These calculated values have been blurred a little, so none is exact.

In this work, the (+1/0) level relative to the valence band maximum for B on Si's site in Si2N2O (Cmc21) at the approximate HSE level is 0.74 eV.
This section concerns the calcium–titanium complex (Ca$_\text{Hf}$–Ti$_\text{Hf}$) in monoclinic HfO$_{2}$ (remark: the host may rearrange around Ca_Hf–Ti_Hf(+2); the host may rearrange around Ca_Hf–Ti_Hf(+1)), whose (+2/+1) level relative to the valence band maximum in approximate PBE0 is 0.7 eV.
In approximate PBE0, the (−1/−2) level relative to the valence band maximum associated with Mg on Si's site next to interstitial O in beta-Si3N4 (P63/m) (remark: Mg_Si–O_i can rearrange into a lower defect) is 2.2 eV.
Method: approximate HSE; property: (+4/+2) level relative to the valence band maximum; structure: N on O's site next to a vacancy of O in rutile GeO2 (P42/mnm) (remark: N_O–v_O(+4) may not be converged); value: about -0.1 eV.
For the zinc–silicon complex (Zn$_\text{Si}$–Si$_\text{i}$) in Si-I (remark: Zn_Si–Si_i(+1) has rearranged away from the named sites; Zn_Si–Si_i(0) has rearranged away from the named sites), we find the approximate r²SCAN (+1/0) level relative to the valence band maximum to be about 0.40 eV.
Checked the approximate HSE (0/−1) level relative to the valence band maximum for Ga on Ti's site next to Nb on Ti's site in rutile TiO2 (P42/mnm) (remark: sensitive to the host's soft mode) and got 2.94 eV.
The (+2/0) level relative to the valence band maximum obtained with approximate HSE for the hafnium–vacancy complex (Hf$_\text{Al}$–V$_\text{La}$) in rhombohedral AlLaO$_{3}$ (R$\bar{3}$c) (remark: the host may rearrange around Hf_Al–v_La(+2); a lower state of Hf_Al–v_La(+2) may be missing; the host may rearrange around Hf_Al–v_La(0)) is 0.14 eV.
